Compound  Space group  System  Functional  Remark  Result
rhombohedral Y17Zr20N40  R3m  neutral Y vacancy (V_Y), at the Y-rich extreme  ML-r2SCAN  -  formation energy 3.69 eV
a-B0.63Zr0.37O0.83N0.57  -  -  ML-r2SCAN+rVV10  a learned potential made the glass  formation energy -2.17 eV/atom
monoclinic Sr2MgTeSe6  C2/m  -  ML-HSE06  -  estimated band gap 0.90 eV
tetragonal zirconia (ZrO2)  P4_2/mnm  Cl on the O site (Cl_O), growth conditions most conducive to defect formation  ML-r2SCAN with HSE06 band edges  further charges may be stable  formation energy with Fermi level in mid gap 0.50 eV
PbTi on amorphous ZrO2 with 7 O/nm² between them  -  -  ML-r2SCAN  a learned potential made the glass  unrelaxed work of separation 3.47 J/m²
tetragonal Rh3PdZn4(100) surface  P4/mmm  -  ML-r2SCAN  -  work function 4.39 eV
tetragonal ZnRh4P2  I4/mcm  -  ML-r2SCAN  -  shear modulus 61 GPa
Sr3Hf2Mg4Fe2O14  P21/c  -  ML-r2SCAN  -  shear modulus 76 GPa
triclinic Ra4Sr2La3Sb9O33  P-1  -  ML-r2SCAN  -  static dielectric constant 14.0
SrCrF5  P212121  -  ML-HSE06  -  electronic permittivity 2.26
I4/mcm Ir3Si(101) on Fm-3m Cs2GeF6(111)  -  -  ML-r2SCAN+rVV10  this method failed a lab check  work of separation 0.32 J/m²
Ag  Fm-3m  dilute Ni solute  ML-r2SCAN  -  heat of solution from its element 0.94 eV
a-S67Ge17Si16  -  -  an ML model of a learned potential  -  density 1.96 g/cm³
triclinic FeAl24B7N32  P1  C on the N site (C_N)  ML-r2SCAN with HSE06 band edges  further charges may be stable  transition level above valence band (0/-1) 1.88 eV
interface of GaSb0.125As0.875 with Ga0.4375In0.5625As, strained to InP (001)  -  -  ML-HSE06 + spin-orbit coupling  this method failed a lab check  hole barrier from the first layer into the second 0.24 eV
orthorhombic CaPaAlGe4  Imm2  neutral Ca vacancy (V_Ca), at the Ca-rich extreme  ML-r2SCAN  -  formation energy 2.89 eV
orthorhombic scandium borate (ScBO3)  Pnma  Zn on the Sc site (Zn_Sc)  ML-r2SCAN with HSE06 band edges  further charges may be stable  transition level above valence band (0/-1) 1.37 eV
DyYS5  Pmmm  -  ML-r2SCAN  -  hole mass 0.59 m_e
interface of β-In0.5Al1.5O3 with β-Ga0.75Al1.25O3, strained to β-In0.5Ga1.5O3 (001)  -  -  an ML model of a dielectric-dependent hybrid + spin-orbit coupling  this method failed a lab check  electron barrier from the first layer into the second 0.11 eV
cubic Cs6Fe13Sn13P8  F-43m  -  ML-r2SCAN+rVV10  -  bulk modulus 52 GPa
monoclinic MnAl4C4  P2_1/m  -  ML-PBEsol  -  formation energy 0.00 eV/atom
ML WSe2 covered by a-Hf0.9Mg0.1O1.9  -  -  ML-r2SCAN with hybrid band edges  a learned potential made the glass; this method failed a lab check  electron barrier 1.69 eV
triclinic Cs2Hf2Zr2SO12  P-1  -  ML-r2SCAN  -  estimated band gap 4.31 eV
tetragonal La2PaRh2  P4/mbm  -  ML-r2SCAN, quasi-harmonic to first order  -  mean linear thermal expansion at 300 K by r2SCAN 10.7 10⁻⁶/K